- mercury copper antimonide (HgCuSb2) (P2_12_12_1): ML-HSE06 estimated band gap 0.15 eV